Q: What does ML-r2SCAN+U give for orthorhombic LaY3Sb10Te2O28 in Fdd2, no. 43?
A: The shear modulus μ is 52 GPa.